- Ga2ISe (space group R3m), at 300 K: ML-r²SCAN+rVV10 isotopically pure lattice thermal conductivity 6.0 W m-1 K-1
- Cl4Rb2S (space group I4/mmm, tetragonal), (101) facet: ML-r²SCAN+rVV10 ionisation energy 5.37 eV
- Sr2La3In8NiIr3 (space group P21/c): ML-DFT (r2SCAN) shear modulus G 29.6 GPa
- Si0.49Al0.45Y0.06O1.75 glass: ML-hybrid DFT (HSE06) (remark: a learned potential made the glass) predicted band gap (tail states included) 5.71 eV
- B0.45Si0.34Mg0.21O1.57 glass: ML-r²SCAN+rVV10 (remark: a learned potential made the glass) Young's modulus E 55 GPa
- IK6O5Sb (space group F-43m, cubic): ML-r²SCAN+rVV10 electron band mass 0.47 mₑ
- Hf0.69Si0.24Y0.07O1.97 glass: ML-DFT (r2SCAN) (remark: a learned potential made the glass) total dielectric constant (electronic + ionic) 14.4
- Nb2Ni3Pt intermetallic (space group P6_3/mmc, hexagonal): ML-DFT (r2SCAN) E_form -0.33 eV/atom
- Er3Si5 contact to AlN(10-10): ML-r²SCAN with HSE06 band edges (remark: this method failed a lab check; 4f levels left out) E_c − E_F at the interface 2.33 eV
- Fm-3m Au(100) on I-42d AgGaSe2(110): ML-r²SCAN+rVV10 with HSE06 band edges (remark: this method failed a lab check) E_c − E_F at the interface 0.44 eV
- SiGe (Ge fraction 0.15625)/SiGe (Ge fraction 0.40625) interface, coherently strained to (001)-oriented Si0.75Ge0.25: ML-HSE06 + spin-orbit coupling (remark: this method failed a lab check) valence-band edge of Si0.84375Ge0.15625 above that of Si0.59375Ge0.40625 -0.22 eV
- silicon(IV) oxide (SiO2) (space group Ibam, orthorhombic), (011) facet, from the bulk band edges: ML-hybrid DFT (HSE06) ionisation energy 10.58 eV
- lanthanum metal (La) (space group P6_3/mmc, hexagonal), single aluminum impurity atom: ML-DFT (r2SCAN) dissolution energy from the elemental solute -0.65 eV
- La2SiO5(10-1)/cubic LaAlO3(100): ML-r²SCAN+rVV10 with HSE06 band edges valence-band edge of La2SiO5 above that of LaAlO3 -0.13 eV
- GeNSc3 (space group Pm-3m, cubic): ML-DFT (r2SCAN) bulk resistivity at room temperature 35.1 μΩ cm
- Mg6MnOsSi5Ti3 (space group P4/mmm, tetragonal): ML-DFT (r2SCAN) plasma frequency ω_p 2.70 eV